1. interface of Ba<sub>x</sub>Sr<sub>1−x</sub>ZrO<sub>3</sub> (x = 0.5) with NaTa<sub>x</sub>Sb<sub>1−x</sub>O<sub>3</sub> (x = 0.5) grown on LaGaO<sub>3</sub>(001): an ML model of a dielectric-dependent hybrid + spin-orbit coupling (remark: this method failed a lab check) CBO (NaTa<sub>0.5</sub>Sb<sub>0.5</sub>O<sub>3</sub> − Ba<sub>0.5</sub>Sr<sub>0.5</sub>ZrO<sub>3</sub>) -0.5 eV
2. interface of β-LuScO<sub>3</sub> with β-AlIn<sub>x</sub>Ga<sub>1−x</sub>O<sub>3</sub> (x = 0.25) grown on β-Al<sub>0.75</sub>In<sub>0.5</sub>Ga<sub>0.75</sub>O<sub>3</sub>(001): an ML model of a dielectric-dependent hybrid + spin-orbit coupling (remark: this method failed a lab check) CBO (β-AlIn<sub>0.25</sub>Ga<sub>0.75</sub>O<sub>3</sub> − β-LuScO<sub>3</sub>) -1.5 eV
3. interface of Sr<sub>0.5</sub>Pb<sub>0.5</sub>Sn<sub>0.75</sub>Ti<sub>0.25</sub>O<sub>3</sub> with KTaO<sub>3</sub> grown on SrTiO<sub>3</sub>(001): an ML model of a dielectric-dependent hybrid + spin-orbit coupling (remark: this method failed a lab check) CBO (KTaO<sub>3</sub> − Sr<sub>0.5</sub>Pb<sub>0.5</sub>Sn<sub>0.75</sub>Ti<sub>0.25</sub>O<sub>3</sub>) -1.1 eV
4. interface of Ca<sub>x</sub>Pb<sub>1−x</sub>HfO<sub>3</sub> (x = 0.5) with Ba<sub>x</sub>Pb<sub>1−x</sub>HfO<sub>3</sub> (x = 0.5) grown on Ba<sub>0.5</sub>Pb<sub>0.5</sub>SnO<sub>3</sub>(001): an ML model of a dielectric-dependent hybrid + spin-orbit coupling (remark: this method failed a lab check) CBO (Ba<sub>0.5</sub>Pb<sub>0.5</sub>HfO<sub>3</sub> − Ca<sub>0.5</sub>Pb<sub>0.5</sub>HfO<sub>3</sub>) -0.6 eV
5. β-Al0.5In0.25Ga1.25O3/β-Al0.75In0.25GaO3 on β-AlGaO3(−201): an ML model of a dielectric-dependent hybrid + spin-orbit coupling (remark: this method failed a lab check) CBO (β-Al<sub>0.75</sub>In<sub>0.25</sub>GaO<sub>3</sub> − β-Al<sub>0.5</sub>In<sub>0.25</sub>Ga<sub>1.25</sub>O<sub>3</sub>) 0.3 eV
6. interface of β-Al<sub>1.5</sub>In<sub>0.25</sub>Ga<sub>0.25</sub>O<sub>3</sub> with β-AlIn<sub>x</sub>Ga<sub>1−x</sub>O<sub>3</sub> (x = 0.25) grown on β-Ga<sub>2</sub>O<sub>3</sub>(010): an ML model of a dielectric-dependent hybrid + spin-orbit coupling (remark: this method failed a lab check) CBO (β-AlIn<sub>0.25</sub>Ga<sub>0.75</sub>O<sub>3</sub> − β-Al<sub>1.5</sub>In<sub>0.25</sub>Ga<sub>0.25</sub>O<sub>3</sub>) -0.3 eV
7. PbTiO3/LaAl0.25Sc0.75O3 on KTaO3(001): an ML model of a dielectric-dependent hybrid + spin-orbit coupling (remark: this method failed a lab check) CBO (LaAl<sub>0.25</sub>Sc<sub>0.75</sub>O<sub>3</sub> − PbTiO<sub>3</sub>) 2.9 eV
8. PbZr0.25Sn0.75O3/BaSnO3 on LaAlO3(001): an ML model of a dielectric-dependent hybrid + spin-orbit coupling (remark: this method failed a lab check) CBO (BaSnO<sub>3</sub> − PbZr<sub>0.25</sub>Sn<sub>0.75</sub>O<sub>3</sub>) -0.7 eV
9. LaAl0.75Lu0.25O3/Ba0.5Pb0.5TiO3 on BaSn0.5Ge0.5O3(001): an ML model of a dielectric-dependent hybrid + spin-orbit coupling (remark: this method failed a lab check) CBO (Ba<sub>0.5</sub>Pb<sub>0.5</sub>TiO<sub>3</sub> − LaAl<sub>0.75</sub>Lu<sub>0.25</sub>O<sub>3</sub>) -2.8 eV
10. β-Al1.25Ga0.75O3/β-Al2Se3 on β-AlIn0.25Ga0.75O3(010): an ML model of a dielectric-dependent hybrid + spin-orbit coupling (remark: this method failed a lab check) CBO (β-Al<sub>2</sub>Se<sub>3</sub> − β-Al<sub>1.25</sub>Ga<sub>0.75</sub>O<sub>3</sub>) -1.1 eV
11. PbZrO3/LaScO3 on AgNbO3(001): an ML model of a dielectric-dependent hybrid + spin-orbit coupling (remark: this method failed a lab check) CBO (LaScO<sub>3</sub> − PbZrO<sub>3</sub>) 2.1 eV
12. interface of NaTaO<sub>3</sub> with BiAlO<sub>3</sub> grown on KTaO<sub>3</sub>(001): an ML model of a dielectric-dependent hybrid + spin-orbit coupling (remark: this method failed a lab check) CBO (BiAlO<sub>3</sub> − NaTaO<sub>3</sub>) -0.7 eV
13. Sr0.5Pb0.5TiO3/KNbO3 on PbZr0.75Ti0.25O3(001): an ML model of a dielectric-dependent hybrid + spin-orbit coupling (remark: this method failed a lab check) CBO (KNbO<sub>3</sub> − Sr<sub>0.5</sub>Pb<sub>0.5</sub>TiO<sub>3</sub>) -0.5 eV
14. interface of Ba<sub>x</sub>Sr<sub>1−x</sub>HfO<sub>3</sub> (x = 0.5) with SrTi<sub>x</sub>Ge<sub>1−x</sub>O<sub>3</sub> (x = 0.75) grown on KTa<sub>0.5</sub>Nb<sub>0.5</sub>O<sub>3</sub>(001): an ML model of a dielectric-dependent hybrid + spin-orbit coupling (remark: this method failed a lab check) CBO (SrTi<sub>0.75</sub>Ge<sub>0.25</sub>O<sub>3</sub> − Ba<sub>0.5</sub>Sr<sub>0.5</sub>HfO<sub>3</sub>) -1.8 eV
15. interface of SrSnO<sub>3</sub> with K<sub>x</sub>Ag<sub>1−x</sub>TaO<sub>3</sub> (x = 0.5) grown on Sr<sub>0.5</sub>Pb<sub>0.5</sub>Hf<sub>0.5</sub>Sn<sub>0.5</sub>O<sub>3</sub>(001): an ML model of a dielectric-dependent hybrid + spin-orbit coupling (remark: this method failed a lab check) CBO (K<sub>0.5</sub>Ag<sub>0.5</sub>TaO<sub>3</sub> − SrSnO<sub>3</sub>) 0.1 eV
16. PbTiO3/KNb0.75Sb0.25O3 on AgNbO3(001): an ML model of a dielectric-dependent hybrid + spin-orbit coupling (remark: this method failed a lab check) CBO (KNb<sub>0.75</sub>Sb<sub>0.25</sub>O<sub>3</sub> − PbTiO<sub>3</sub>) -0.5 eV